Calculated results with some random noise added

* α-quartz SiO2, Al at a site normally held by Si and substitutional Sn on the Si site side by side: approximate HSE06 neutral-state association energy 0.34 eV